Surrogate-model predictions

When diffusion of interstitial argon in zircon-type hafnium silicate (I4₁/amd) (charge state 0) is calculated with ML-estimated DFT-r2SCAN, the migration barrier is 0.19 eV.

When diffusion of interstitial titanium in zinc blende indium phosphide (F-43m) (charge state +1) is calculated with ML-estimated DFT-r2SCAN, the migration barrier is 1.34 eV.

We ran ML-DFT-r2SCAN on vacancy-mediated vanadium diffusion on the niobium sublattice in bcc niobium (Im-3m) and found that its migration barrier is 1.05 eV.

We ran ML-predicted DFT-r2SCAN on V_C-mediated Cu_C diffusion in 3C-silicon carbide (F-43m) (charge state +1) and found that its migration barrier is 4.88 eV.

We ran estimated DFT-HSE06 on V_Al-mediated Sb_Al diffusion in corundum alumina (R-3c) (charge state -1) and found that its migration barrier is 2.61 eV.

When V_Ga-mediated Cu_Ga diffusion in β-gallium oxide (C2/m) (charge state -4) is calculated with estimated DFT-HSE06, the migration barrier is 1.86 eV.

We ran ML-DFT-r2SCAN on Au migration by the interstitial mechanism in HfZrO4 (Pc) (ordered ferroelectric, charge +1) and found that its migration barrier is 1.19 eV.

We ran surrogate DFT-r2SCAN on V_Mo-mediated B_Mo diffusion in bcc molybdenum (Im-3m) and found that its migration barrier is 1.41 eV.

We ran surrogate DFT-r2SCAN on diffusion of interstitial phosphorus in wurtzite beryllium oxide (P6₃mc) (charge state +3) and found that its migration barrier is 2.3 eV.

When diffusion of interstitial arsenic in zinc blende gallium phosphide (F-43m) (charge state -1) is calculated with ML-estimated DFT-HSE06, the migration barrier is 0.88 eV.

We ran estimated DFT-HSE06 on Ga migration by the vacancy mechanism in ZrO2 (P42/nmc) (tetragonal, on O's site, paired with a vacancy of O, charge +1) and found that its migration barrier is 2.46 eV.

We ran surrogate DFT-r2SCAN on diffusion of interstitial palladium in wurtzite zinc oxide (P6₃mc) (charge state +3) and found that its migration barrier is 0.99 eV.

When Cd migration by the interstitial mechanism in Si2N2O (Cmc21) (orthorhombic, charge +2) is calculated with estimated DFT-r2SCAN, the migration barrier is 0.69 eV.

When diffusion of interstitial zinc in zircon-type ZrSiO₄ (I4₁/amd) (charge state +2) is calculated with surrogate DFT-HSE06, the migration barrier is 0.1 eV.

We ran ML-estimated DFT-r2SCAN on diffusion of interstitial silicon in rutile tin dioxide (P4₂/mnm) (charge state +2) and found that its migration barrier is 1.12 eV.

We ran ML-predicted DFT-HSE06 on diffusion of interstitial zirconium in β-silicon nitride (P6₃/m) (charge state 0) and found that its migration barrier is 0.65 eV.

When diffusion of interstitial manganese in wurtzite aluminum nitride (P6₃mc) (charge state +2) is calculated with surrogate DFT-HSE06, the migration barrier is 2.12 eV.

When diffusion of interstitial cobalt in zinc blende ZnSe (F-43m) (charge state 0) is calculated with ML-DFT-r2SCAN, the migration barrier is 0.33 eV.

When diffusion of interstitial platinum in bixbyite scandium oxide (Ia-3) (charge state 0) is calculated with ML-predicted DFT-HSE06, the migration barrier is 1.64 eV.

When diffusion of interstitial tantalum in zinc blende gallium arsenide (F-43m) (charge state +5) is calculated with ML-predicted DFT-r2SCAN, the migration barrier is 2.38 eV.

When diffusion of interstitial platinum in fluorite-type calcium fluoride (Fm-3m) (charge state 0) is calculated with ML-predicted DFT-HSE06, the migration barrier is 1.19 eV.

When Ga migration by the interstitial mechanism in Si (Fd-3m) (diamond-cubic, charge +3) is calculated with ML-DFT-HSE06, the migration barrier is 0.95 eV.

When diffusion of interstitial tungsten in garnet YAG (Ia-3d) (charge state 0) is calculated with surrogate DFT-r2SCAN, the migration barrier is 1.2 eV.

When Zn migration by the interstitial mechanism in AlAs (F-43m) (zinc-blende, charge +2) is calculated with ML-estimated DFT-HSE06, the migration barrier is 0.55 eV.

We ran ML-estimated DFT-HSE06 on diffusion of interstitial vanadium in ordered zinc blende SiGe (F-43m) (charge state +1) and found that its migration barrier is 1.06 eV.

We ran ML-DFT-r2SCAN on diffusion of interstitial palladium in rhombohedral yttrium oxyfluoride (R-3m) (charge state +2) and found that its migration barrier is 1.95 eV.

When diffusion of interstitial nickel in diamond-cubic germanium (Fd-3m) (charge state +1) is calculated with ML-estimated DFT-r2SCAN, the migration barrier is 0.09 eV.

We ran ML-estimated DFT-r2SCAN on diffusion of interstitial hydrogen in rhombohedral lithium tantalate (R3c) (charge state -1) and found that its migration barrier is 0.72 eV.

When Au migration by the interstitial mechanism in InGaAs2 (P-4m2) (ordered zinc-blende, charge -1) is calculated with ML-DFT-r2SCAN, the migration barrier is 0.57 eV.

When Ru migration by the interstitial mechanism in C (Fd-3m) (diamond-cubic, charge +1) is calculated with ML-DFT-r2SCAN, the migration barrier is 3.27 eV.

When diffusion of interstitial molybdenum in tetragonal strontium titanate (I4/mcm) (charge state +3) is calculated with ML-estimated DFT-HSE06, the migration barrier is 2.27 eV.

When diffusion of interstitial vanadium in monoclinic hafnium oxide (P2₁/c) (charge state 0) is calculated with ML-predicted DFT-r2SCAN, the migration barrier is 2.68 eV.